At the ML-DFT-r2SCAN level, rhombohedral Li₂Mg₃ (#166) shows a room-temperature resistivity of 7.3 μΩ·cm. According to ML-r²SCAN+rVV10, glassy Hf₀.₇₅Si₀.₁₇B₀.₀₈O₀.₇₈N₀.₇₈ (remark: a learned potential made the glass) has a formation energy per atom of -2.48 eV atom⁻¹. According to ML-DFT-r2SCAN, monoclinic MnTa₃₅N₁₈ (#8) has a predicted band-gap energy of 0.00 eV. According to ML-r²SCAN+rVV10, orthorhombic Cs₁₂Ba₃CaHf₃S₁₆ (#25) has a hole mass of 3.3 mₑ. At the ML-DFT-r2SCAN level, triclinic Hf₃O₅ (#2) (remark: without LO-TO splitting) shows a highest Γ-point phonon frequency of 698 1/cm. According to ML-r²SCAN and r²SCAN+rVV10, monoclinic In₂Bi₉SbTe₁₂S₆ (#15) has a static dielectric constant κ of 71. According to ML-r²SCAN+rVV10 with HSE06 band edges, the hexagonal PtSn(101̄0)/tetragonal La₂Pd₂O₅(100) interface (remark: this method failed a lab check) has a Schottky barrier height for electrons of 0.65 eV. According to ML-DFT-r2SCAN, Zr3BN2 (Cmcm) has a room-temperature resistivity of 32.3 μΩ·cm. At the ML-DFT-r2SCAN level, Y and Mo on each other's sites in YMoAlC (P4/nmm) (charge: 0) shows a defect formation energy E_form of a closely spaced antisite pair of 2.86 eV. According to ML-DFT-HSE06, the (110) surface of K11Cu3Sn12H4Pt (Cmc21) (from the bulk band edges) has a valence band maximum below the vacuum level of 3.15 eV. According to ML-r²SCAN+U, monoclinic Na₃Ni₂GaO₆ (#12) has a modulus of rigidity of 82 GPa. At the ML-DFT-r2SCAN level, a-SiO₂ with a crystalline Al₃Mo metal gate (remark: a learned potential made the glass) shows an ideal work of separation with unrelaxed surfaces of 0.78 J m-2.